Rough figures, taken from calculations and perturbed at random.

According to approximate HSE06, the migration energy (E<sub>m</sub>) for three-dimensional transport for Cu migration by the vacancy mechanism in CdTe (F-43m, zinc-blende, on Cd's site, paired with a vacancy of Cd, charge -2, unpaired electrons: 1) equals about 1.25 eV.
[approximate HSE06] The E<sub>m</sub> along [1 0 0] for interstitial Fe (Fe<sub>i</sub>) diffusion in ordered ferroelectric Hf<sub>0.5</sub>Zr<sub>0.5</sub>O<sub>2</sub> (Pc, charge state +3, unpaired electrons: 1) (remark: If the spin changes on the way, to 3 unpaired electrons, the barrier in r2SCAN in the smaller cell could be as low as 2.37 eV; If the spin changes on the way, to 5 unpaired electrons, the barrier in r2SCAN could be as low as 2.23 eV; If the spin changes on the way, to 5 unpaired electrons, the barrier in HSE06 could be as low as 2.06 eV) is 3.00 eV.
Within the approximate HSE06 approximation, the migration energy (E<sub>m</sub>) for three-dimensional transport for V<sub>Si</sub>-mediated P<sub>Si</sub> diffusion in 3C-silicon carbide (F-43m, charge state 0, unpaired electrons: 1) takes the value about 5.2 eV.
Approximate r2SCAN migration energy (E<sub>m</sub>) for three-dimensional transport for interstitial N (N<sub>i</sub>) diffusion in bixbyite scandium oxide (Ia-3, charge state -3) (remark: In r2SCAN a form with the displaced host atom further from the guest, or the host further rearranged, lies up to 0.3 eV below the lowest compact form): about 2.1 eV.
The approximate r2SCAN data give the barrier to migration along the (0 0 1) plane for interstitial H (H<sub>i</sub>) diffusion in wurtzite beryllium oxide (P6<sub>3</sub>mc, charge state -1) as about 1.17 eV.
We consider V<sub>Hf</sub>-mediated In<sub>Hf</sub> diffusion in monoclinic hafnium oxide (P2<sub>1</sub>/c, charge state -5) (remark: The guest and the vacancy have formal charges of one sign, so they may repel, and be kept together only by the definition), for which the approximate HSE06 E<sub>m</sub> along [0 0 1] is 2.9 eV.
Note on Mg migration by the vacancy mechanism in GaN (P63mc, wurtzite, on Ga's site, paired with a vacancy of Ga, charge -4) (remark: The guest and the vacancy have formal charges of one sign, so they may repel, and be kept together only by the definition): barrier to migration along the (0 0 1) plane with approximate r2SCAN is 2.06 eV.
The approximate HSE06 value of the barrier to migration along the (0 0 1) plane for O migration by the vacancy mechanism in BN (P63/mmc, hexagonal, on N's site, paired with a vacancy of N, charge +2) (remark: The guest and the vacancy have formal charges of one sign, so they may repel, and be kept together only by the definition; At the highest saddle the closed shell isn't the lowest electronic state) is 6.84 eV.
The value we adopt for the approximate r2SCAN migration energy (E<sub>m</sub>) for three-dimensional transport of interstitial Mn (Mn<sub>i</sub>) diffusion in gallium phosphide (charge state +2, unpaired electrons: 5) is about 1.0 eV.
For V<sub>Ti</sub>-mediated Pd<sub>Ti</sub> diffusion in hcp titanium (P6<sub>3</sub>/mmc), the approximate r2SCAN barrier to migration along the (0 0 1) plane is about 0.9 eV.
As for V<sub>Ta</sub>-mediated Al<sub>Ta</sub> diffusion in rock-salt tantalum carbide (Fm-3m) (remark: The lowest form has the vacancy as far from the guest as the definition allows, so they may repel, and be kept together only by the definition), the migration energy (E<sub>m</sub>) for three-dimensional transport with approximate r2SCAN comes out at about 4.6 eV.
We report the approximate r2SCAN migration energy (E<sub>m</sub>) for three-dimensional transport for Sn migration by the vacancy mechanism in CoSi2 (Fm-3m, fluorite-type, on Co's site, paired with a vacancy of Co) (remark: In r2SCAN the search met a form with two or more host atoms on other elements' sites, 1.5 eV under the path's top) as about 3.0 eV.
Approximate r2SCAN puts the barrier to migration along the (0 0 1) plane for interstitial Mg (Mg<sub>i</sub>) diffusion in bulk 2H-molybdenum disulfide (P6<sub>3</sub>/mmc, charge state +2) at about 1.13 eV.
Here the barrier to migration along the (0 0 1) plane for interstitial vanadium diffusion in wurtzite beryllium oxide (P6<sub>3</sub>mc, charge state +2, unpaired electrons: 3) is given by approximate r2SCAN as about 2.1 eV.
Question: For interstitial Co (Co<sub>i</sub>) diffusion in α-quartz germanium dioxide (P3<sub>1</sub>21, charge state +2, unpaired electrons: 3), what is the E<sub>m</sub> along [0 0 1] in approximate r2SCAN? Answer: 0.24 eV.
